Estimates, from a fitted model

# ML-estimated enthalpy of formation from the elements [eV per atom]; ML-estimated highest phonon frequency [cm⁻¹]; ML-estimated melting point T_m [K]; ML-estimated thermal conductivity [W/(m K)]; ML-estimated volume per atom [Å³]
CsPrTl2S5 = -1.1 370 1034 0.54 28.8
rock salt cerium monocarbide = -0.48 590 2218 11.7 18.72
Li7B2 = -0.10 660 774 22.2 15.83
Ba3Ho4S9 = -2.4 330 2025 1.43 26.6
Rb2Cd2BiSeCl7 = -1.4 280 754 0.378 29.7
EuSi3 = -0.44 400 1359 9.6 18.67
PSb = -0.04 310 916 9.2 23.9
ordered Cs1.5K0.5MoO4 = -2.2 910 1155 1.23 21.3
RbSrI3 = -1.9 140 840 0.62 45.3
NiCa3 = -0.11 200 865 19.3 31.8
Ce0.28Sm0.72O1.8 = -3.7 630 2440 3.18 14.59
KY2O2F3 = -3.9 600 1820 2.95 14.99
CaSn2 = -0.51 190 1069 11.4 29.1
Ag3Sb10F30 = -2.2 540 606 0.68 16.12
Li6Re3As2O14 = -2.0 900 1073 2.36 11.24
Li4CeTi2S2O14 = -2.6 1200 1161 2.18 11.61
Li2H2TeSe5 = -0.41 1300 565 0.94 21.3
Rb2MnO2 = -1.7 500 1126 1.50 20.3
CeSn2 = -0.68 170 1514 10.6 27.5
LiZn2O2 = -1.7 570 1578 8.2 10.98
K4SrMg3F12 = -3.6 510 1264 3.24 13.94
Ru4Pb5 = 0.15 210 1162 5.5 20.5
SbW = 0.08 230 1818 16.5 19.55
Y2MgH8 = -0.52 1400 1154 4.43 9.68